Estimates, from a fitted model

# ML-estimated heat conductivity [W/mK]; ML-estimated volume per atom [Å³]
Mo2Tm2Sr2Se8S3: 1.0, 25.0
KYMo2O8: 3.1, 14.64
Cd3Bi2(OCl4)2: 0.58, 23.4
BiN (R3m): 7.1, 18.02
SnMgH6O6: 2.2, 8.35
Fe2AlGd2: 9, 20.0
AgYSeO: 1.7, 18.02
Sc0.99Yb0.01AlO3: 7.3, 9.29
La2SiTe5: 0.9, 31.7
RbCuSF2: 1.0, 19.29
CuH4SO6: 2.4, 9.31
Cs2Li3CeTe4: 0.76, 34.7
Y0.1In0.9N: 17, 15.43
Mg2SrAs2: 5.8, 25.0
Zr3BiSb3O12: 1.3, 14.49
Zr1.12Ir0.98Sb0.81Bi0.09: 6.7, 20.3
Pb2CsI5: 0.31, 42.8
Na2CdSiSe4: 0.76, 25.2
Zr0.75Hf0.25N1.33: 4.3, 11.12
CoSb2.96P0.04 (Im-3): 9, 23.1
Na6Y2Mo3O6F18: 1.5, 13.70
K2AgBCl6: 0.45, 26.3
YKSeO: 3.4, 22.0
Fe6TeO12: 7.7, 10.53